Neural-network predictions.

- YAgS2 in P-3m1, trigonal: ML-r²SCAN+rVV10 ρ 5.10 g/cm3